# Values estimated by a neural network for possibly hypothetical materials (not calculations)

## Li6Hg3As4S12 (R3), V_S center, growth conditions most conducive to defect formation
ML-r²SCAN with HSE06 band edges results
remark: further charges may be stable
formation energy with Fermi level in mid gap: 1.11 eV

## β-BeO, H_i center, growth conditions most conducive to defect formation
ML-r²SCAN with HSE06 band edges results
remark: further charges may be stable
formation energy with Fermi level in mid gap: 3.31 eV

## YN (Fm-3m), Al_i center, growth conditions most conducive to defect formation
ML-r²SCAN with HSE06 band edges results
remark: further charges may be stable
formation energy with Fermi level in mid gap: 1.84 eV

## Mg4CdO5 (I-4m2), O vacancy, in the growth that favours it most
ML-r²SCAN with HSE06 band edges results
remark: further charges may be stable
formation energy with Fermi level in mid gap: 1.68 eV